{"formula": "Li2RaZrSi2O7F2", "sg": "P21/c", "xc": "ML-r2SCAN shifted to the HSE06 gap", "direct contribution to the absorption coefficient at 589 nm [per μm]": 0.0}
{"formula": "LiAsTe2", "sg": "P-1", "xc": "ML-r2SCAN shifted to the HSE06 gap", "direct contribution to the absorption coefficient at 589 nm [per μm]": 31.6}
{"formula": "Rb2SnP2Se6", "sg": "P-42m", "xc": "ML-r2SCAN+rVV10 shifted to the HSE06 gap", "direct contribution to the absorption coefficient at 589 nm [per μm]": 0.0}
{"formula": "La2Sc4S9", "sg": "P-3c1", "xc": "ML-r2SCAN shifted to the HSE06 gap", "direct contribution to the absorption coefficient at 589 nm [per μm]": 0.0}
{"formula": "Li2SrTa2O7", "sg": "I4/mmm", "xc": "ML-r2SCAN shifted to the HSE06 gap", "direct contribution to the absorption coefficient at 589 nm [per μm]": 0.0}
{"formula": "Rb2AcBiS4", "sg": "P2/m", "xc": "ML-r2SCAN+rVV10 shifted to the HSE06 gap", "direct contribution to the absorption coefficient at 589 nm [per μm]": 0.0}
{"formula": "Tl2HfSb2Se6", "sg": "C2/m", "xc": "ML-r2SCAN+rVV10 shifted to the HSE06 gap", "direct contribution to the absorption coefficient at 589 nm [per μm]": 19.5}
{"formula": "Cr2TlK(TeO3)2", "sg": "P-3m1", "xc": "ML-r2SCAN shifted to the HSE06 gap", "direct contribution to the absorption coefficient at 589 nm [per μm]": 0.0}
{"formula": "P20H22CuN4O8", "sg": "P-1", "xc": "ML-r2SCAN+rVV10 shifted to the HSE06 gap", "direct contribution to the absorption coefficient at 589 nm [per μm]": 0.0}
{"formula": "EuGeF7", "sg": "P21", "xc": "ML-r2SCAN shifted to the HSE06 gap", "direct contribution to the absorption coefficient at 589 nm [per μm]": 0.0}
{"formula": "CaV2Se6", "sg": "C2/c", "xc": "ML-r2SCAN shifted to the HSE06 gap", "direct contribution to the absorption coefficient at 589 nm [per μm]": 23.7}
{"formula": "Mg2HfSnO6", "sg": "R3", "xc": "ML-r2SCAN+U shifted to the HSE06 gap", "direct contribution to the absorption coefficient at 589 nm [per μm]": 0.0}
{"formula": "Cs2KScBr6", "sg": "P21/c", "xc": "ML-r2SCAN+rVV10 shifted to the HSE06 gap", "direct contribution to the absorption coefficient at 589 nm [per μm]": 0.0}
{"formula": "Mn2SnI2O2", "sg": "P-1", "xc": "ML-r2SCAN+rVV10 shifted to the HSE06 gap", "direct contribution to the absorption coefficient at 589 nm [per μm]": 0.0}
{"formula": "HgTcF6", "sg": "C2/m", "xc": "ML-r2SCAN+rVV10 shifted to the HSE06 gap", "direct contribution to the absorption coefficient at 589 nm [per μm]": 0.0}
{"formula": "AgNiAlF6", "sg": "P-31c", "xc": "ML-r2SCAN+U shifted to the HSE06 gap", "direct contribution to the absorption coefficient at 589 nm [per μm]": 0.0}